CoSi$_{2}$(111) contact to 1L phosphorene
functional: ML-r2SCAN+rVV10 with HSE06 band edges
remark: this method failed a lab check
electron barrier: 0.56 eV